| crystal | symmetry | system | functional | remark | result |
|---|---|---|---|---|---|
| CrSi on c-BN(110) | - | - | ML-r2SCAN meta-GGA | - | interface energy 4.04 J/m² |
| rhombohedral U3MgK4N8 | No. 166 | - | ML-r2SCAN meta-GGA | - | electron effective mass 5.3 electron masses |
| Ag3In on Si(001) | - | - | ML-r2SCAN meta-GGA | - | interface energy 0.88 J/m² |
| monoclinic BiCs5O6 | No. 12 | - | ML-r2SCAN meta-GGA | - | hole mass 7.2 m_e |
| F-doped Al at 500 K | - | - | ML-r2SCAN meta-GGA | - | free energy of segregation to grain boundaries -0.77 eV |
| monoclinic KAsHSe2O7 | No. 11 | - | ML-HSE06 hybrid DFT | - | electronic permittivity 3.00 |
| RbCr(SO4)2 | P-3 | - | ML-r2SCAN+U, with PBEsol+U's ε∞ | - | static dielectric constant 6.24 |
| monoclinic Bi4Sn3La3Te2 | No. 6 | neutral vacant Te site, Te-rich | ML-r2SCAN+rVV10 | - | formation energy 2.95 eV |
| orthorhombic Ta2N | No. 19 | - | ML-r2SCAN meta-GGA | - | phonon-limited resistivity at 300 K 56 μΩ cm |
| single-layer ZrSe3/VTe2 interface | - | - | ML-r2SCAN+rVV10 | - | unrelaxed work of separation 0.30 J/m² |
| bilayer CuSnP2Se6 | - | - | ML-r2SCAN+rVV10 | this method failed a lab check | work of separation 0.279 J/m² |
| FrRhReO6 | P312 | - | ML-r2SCAN meta-GGA | - | estimated band gap 0.11 eV |
| InSbSeS2 | P3m1 | - | ML-r2SCAN meta-GGA | without LO-TO splitting | highest zone-center phonon 281 cm⁻¹ |
| tetragonal Al2NbTi(112) surface | No. 139 | - | ML-r2SCAN meta-GGA | - | work function 4.40 eV |
| orthorhombic TiInO(100) surface | No. 59 | - | ML-r2SCAN meta-GGA | - | work function 3.86 eV |
| orthorhombic Al2Ba3F12 | No. 58 | Ti substituting for Al | ML-HSE06 hybrid DFT | further charges may be stable | transition level above valence band (+1/0) 4.29 eV |